# Properties predicted by machine learning for materials that may not exist (not simulated directly)

Compound; Theory; Grain boundary segregation free energy [eV]
Ti alloyed with Zr (T = 650 K); ML-r²SCAN; -0.2
H in Al at 550 K; ML-r²SCAN; -0.2
Rh alloyed with Co (T = 550 K); ML-r²SCAN; -0.2
Al alloyed with Ir (T = 650 K); ML-r²SCAN; -0.6
F in Cu at 400 K; ML-r²SCAN; -1.0
Al alloyed with La (T = 650 K); ML-r²SCAN; -1.8
Pt alloyed with In (T = 550 K); ML-r²SCAN; -0.2
Cu alloyed with Hg (T = 400 K); ML-r²SCAN; -0.6
W alloyed with H (T = 900 K); ML-r²SCAN; -1.4
Ti alloyed with B (T = 450 K); ML-r²SCAN; -0.4
Al alloyed with H (T = 850 K); ML-r²SCAN; -0.2
Al alloyed with Te (T = 550 K); ML-r²SCAN; -1.1
Ni alloyed with Au (T = 550 K); ML-r²SCAN; -0.6
Au alloyed with Pd (T = 700 K); ML-r²SCAN; -0.1
Mo alloyed with I (T = 550 K); ML-r²SCAN; -1.8
Ba in Ru at 550 K; ML-r²SCAN; -1.9
In in Al at 800 K; ML-r²SCAN; -0.5
Pb in Pt at 600 K; ML-r²SCAN; -0.6
Pt alloyed with Li (T = 800 K); ML-r²SCAN; 0.0
Pt alloyed with Y (T = 500 K); ML-r²SCAN; -0.7
Se in Cu at 750 K; ML-r²SCAN; -0.8
Ru alloyed with Tl (T = 650 K); ML-r²SCAN; -1.0
Ni alloyed with K (T = 600 K); ML-r²SCAN; -2.0
Ru in Ta at 400 K; ML-r²SCAN; -0.5
Ta alloyed with Ba (T = 750 K); ML-r²SCAN; -1.7
Cu alloyed with Te (T = 500 K); ML-r²SCAN; -1.0
Al alloyed with Fe (T = 850 K); ML-r²SCAN; -0.3
Ge in Cu at 550 K; ML-r²SCAN; -0.4
Co alloyed with Tl (T = 500 K); ML-r²SCAN; -0.9
Ag alloyed with Sr (T = 500 K); ML-r²SCAN; -0.9
Ag alloyed with I (T = 700 K); ML-r²SCAN; -0.6
Pd alloyed with Li (T = 600 K); ML-r²SCAN; 0.0